Mn3 N1(001) in #51
functional: ML-DFT (r2SCAN)
vacuum work function: 3.76 eV

Fe(110) on CaCO3(10−14) (calcite structure)
functional: ML-r2SCAN+rVV10
remark: this method failed a lab check
interfacial work of separation: 0.80 J/m2

Br1 F5 N2 O6 P8 in #2
functional: ML-r2SCAN+rVV10
CBM effective mass: 3.6 m_e

Ag8 Ge1 S6 in #33, at 300 K
functional: ML-DFT (r2SCAN)
lattice thermal conductivity κ_l in the absence of isotopic disorder: 0.283 W/(m K)

Ba2ThSe4 in Pbam, (201) surface
functional: ML-r2SCAN+D4
ionization potential: 4.59 eV

Na9Cu7O8 in Amm2
functional: ML-r2SCAN+rVV10
hole effective mass: 6.6 m_e

Pd2Ga/AlGaN2(000-1) Schottky contact
functional: ML-r2SCAN with HSE06 band edges
remark: this method failed a lab check
Φ_Bn: 2.98 eV

At2 Cl10 Cs6 Sr1 in #167
functional: ML-r2SCAN+rVV10
hole effective mass: 7.5 m_e

Ag2 Mg1 S4 Sn1 in #82, indium substituting for tin (In_Sn)
functional: ML-r2SCAN with HSE06 band edges
remark: further charges may be stable
E(−1/0) - E_VBM: 0.30 eV

MgGa4HfN6 in Cm
functional: ML-DFT (r2SCAN)
remark: without LO-TO splitting
maximum zone-center phonon frequency (no LO-TO splitting): 727 cm^-1

amorphous SiO2/HfO2 with an oxide layer of Nb, at 3.6×10¹⁴ cations/cm²
functional: ML-DFT (r2SCAN)
remark: a learned potential made the glass; this method failed a lab check; the HfO2 is largely crystalline
V_t shift: -0.238 V

glassy tantalum silicon oxide (Si/(Ta+Si) = 0.48)
functional: ML-DFT (r2SCAN)
remark: a learned potential made the glass
ε(0): 9.1

Mo on amorphous HfSiO4 with 2 O/nm² between them
functional: ML-DFT (r2SCAN)
remark: a learned potential made the glass; this method failed a lab check
eWF: 4.32 eV

Pd(111) deposited on CaWO4(112)
functional: ML-r2SCAN+rVV10
remark: this method failed a lab check
interfacial work of separation: 0.75 J/m2

Al1 La16 Sn2 Zn3 in #13
functional: ML-DFT (r2SCAN)
plasma energy: 1.70 eV

P4/mmm TiAl(110) on a R-3m Ba2NF(10-14) substrate
functional: ML-r2SCAN+rVV10 with HSE06 band edges
remark: this method failed a lab check
Φ_Bn: 0.06 eV

Fe5 Hf1 Ni1 in #123, Fe/Hf site exchange, charge: 0
functional: ML-DFT (r2SCAN)
formation energy of a pair of neighbouring anti-site defects: 0.67 eV

Co2Ru(NSe)Cl5·2H2O in #14, cobalt vacancy hopping, ion charge: 1, path: the easiest
functional: ML-HSE06 on a learned potential's paths
diffusion energy barrier: 0.91 eV

Ag8AlSr2 in P-1
functional: ML-DFT (r2SCAN)
plasma energy: 4.25 eV

BaHf0.5Ti0.5O3/SrHfO3 on Sr0.5Pb0.5HfO3(001)
functional: an ML model of a dielectric-dependent hybrid+SOC
remark: this method failed a lab check
E_c(second layer) - E_c(first layer): 1.78 eV

La2 Mg5 Pd3(010) in #72
functional: ML-DFT (r2SCAN)
γ_surf: 0.92 J/m2

Bi4 Cu1 In1 Se8 in #35
functional: ML-r2SCAN+rVV10
modulus of rigidity (G): 17.6 GPa

I41/amd Sn(110)/Pnma NdScO3(001) interface
functional: ML-r2SCAN+rVV10
remark: this method failed a lab check
interfacial work of separation: 0.98 J/m2

P6322 Ni3N(0001) on a F-43m BAs(110) substrate
functional: ML-r2SCAN+rVV10 with HSE06 band edges
remark: this method failed a lab check
Φ_Bn: 1.28 eV